Learned estimates of DFT results for known or invented materials

When BaMgP [C2/m] is calculated with ML-r2SCAN, the A^U is 1.03.
When monoclinic C$_{15}$H$_{13}$N$_{3}$O$_{4}$ [P2$_{1}$, monoclinic] is calculated with ML-r2SCAN+SOC, the spin-splitting parameter α of the conduction band is 0.0211 eV Å.
We ran ML-r2SCAN on CoBiSb [Pmn21] and found that its spin polarization P of the electric current is 32 %.
We ran ML-r2SCAN on tetragonal BaSbS$_{2}$F [P4/nmm, tetragonal] and found that its r2SCAN E$_{g}$ w/o SOC is 0.38 eV.
When antisite sulfur on the antimony sublattice in orthorhombic AuSbS$_{2}$ [Pnma, orthorhombic] is calculated with ML-HSE06 (remark: further charges may be stable), the (0/-) charge transition level below the CBM is 1.05 eV.
We ran ML-r2SCAN on LaScMgZn [Pmmm] and found that its volume per atom is 25.1 Å3/atom.
We ran ML-r2SCAN on monoclinic K$_{2}$Rb$_{2}$RaCaCd$_{4}$O$_{8}$ [C2/m, monoclinic] and found that its volumetric mass density is 5.26 g/cm^3.
We ran ML-r2SCAN on Hf4TeC4 [I4/m] and found that its interband imaginary permittivity ε″ at 1 eV is 19.2.
We ran ML-r2SCAN+U shifted to the HSE06 gap on tetragonal ordered K$_{2.75}$Li$_{0.25}$MnO$_{4}$ [I-42m, tetragonal] and found that its long-wavelength refractive index is 1.75.
We ran ML-r2SCAN+rVV10 on LaTaSe3 [Cmcm] and found that its resistivity–mean free path product along the worst axis is 174 ×10⁻¹⁶ Ω m².
We ran ML-r2SCAN on Al2NiRhIn4 [Amm2] and found that its minimum unscreened plasma frequency is 4.14 eV.
We ran ML-r2SCAN on Sc4Rh3Al [P4/mmm] and found that its volumetric mass density is 6.19 g/cm^3.